Rough figures, taken from calculations and perturbed at random.

In the approximate r2SCAN+rVV10 with HSE06 band edges description of 1L-HfNI/1L-PtSTe (remark: this method failed a lab check: barrier for holes), the VBM of PtSTe relative to HfNI is -0.19 eV.
Density functional theory with approximate r2SCAN+rVV10 with HSE06 band edges puts the VBM of SnS relative to CdCl2 for 1L-CdCl2/1L-SnS (remark: this method failed a lab check: barrier for holes) at about 3.75 eV.
What does approximate r2SCAN+rVV10 with HSE06 band edges give for the VBM of HfSe3 relative to In2Se3-tet of 1L-In2Se3-tet/1L-HfSe3 (remark: this method failed a lab check: barrier for holes)? -0.3 eV.
Result for 1L-Mo0.75W0.25S2/1L-MoTeSe (remark: this method failed a lab check: barrier for holes), approximate r2SCAN+rVV10 with HSE06 band edges level, VBM of MoTeSe relative to Mo0.75W0.25S2: 0.23 eV.
The approximate r2SCAN+rVV10 with HSE06 band edges data give the VBM of Mo0.75W0.25S2 relative to BiTeI for 1L-BiTeI/1L-Mo0.75W0.25S2 (remark: this method failed a lab check: barrier for holes) as 0.1 eV.
The approximate r2SCAN+rVV10 with HSE06 band edges value of the VBM of Mo0.5W0.5S2 relative to PtSTe for 1L-PtSTe/1L-Mo0.5W0.5S2 (remark: this method failed a lab check: barrier for holes) is about -0.25 eV.
Applied to 1L-In2Se3-oct/1L-GeI2 (remark: this method failed a lab check: barrier for holes), approximate r2SCAN+rVV10 with HSE06 band edges gives the VBM of GeI2 relative to In2Se3-oct as about 0.65 eV.
For 1L-MoSi2N4/1L-Bi2Te2Se (remark: this method failed a lab check: barrier for holes), we find the approximate r2SCAN+rVV10 with HSE06 band edges VBM of Bi2Te2Se relative to MoSi2N4 to be 0.20 eV.
The short answer is that the approximate r2SCAN+rVV10 with HSE06 band edges VBM of HfSeS relative to LaOCl for 1L-LaOCl/1L-HfSeS (remark: this method failed a lab check: barrier for holes) is about 1.4 eV.
At the approximate r2SCAN+rVV10 with HSE06 band edges level, the VBM of Mo0.25W0.75S2 relative to BiOCl for 1L-BiOCl/1L-Mo0.25W0.75S2 (remark: this method failed a lab check: barrier for holes) is about 2.96 eV.
System: Mo0.25W0.75Se2 on HfS2 (remark: this method failed a lab check: barrier for holes); functional: approximate r2SCAN+rVV10 with HSE06 band edges; VBM of HfS2 relative to Mo0.25W0.75Se2: -1.43 eV.
For the VBM of PtTeSe relative to ZrS3 for ZrS3 on PtTeSe (remark: this method failed a lab check: barrier for holes), the approximate r2SCAN+rVV10 with HSE06 band edges value is 1.0 eV.
In the approximate r2SCAN+rVV10 with HSE06 band edges description of 1L-WTe2/1L-MoS2 (remark: this method failed a lab check: barrier for holes), the VBM of MoS2 relative to WTe2 is -1.55 eV.
This section concerns 1L-ZrS3/1L-WS2 (remark: this method failed a lab check: barrier for holes), whose VBM of WS2 relative to ZrS3 in approximate r2SCAN+rVV10 with HSE06 band edges is about 1.10 eV.
We consider 1L-Mo0.5W0.5Te2/1L-BiTeI (remark: unreliable, as it has next to no gap; this method failed a lab check: barrier for holes), for which the approximate r2SCAN+rVV10 with HSE06 band edges VBM of BiTeI relative to Mo0.5W0.5Te2 is -1.01 eV.
For 1L-ZrNI/1L-Bi2Te2Se (remark: this method failed a lab check: barrier for holes), approximate r2SCAN+rVV10 with HSE06 band edges gives the VBM of Bi2Te2Se relative to ZrNI as about -0.66 eV.
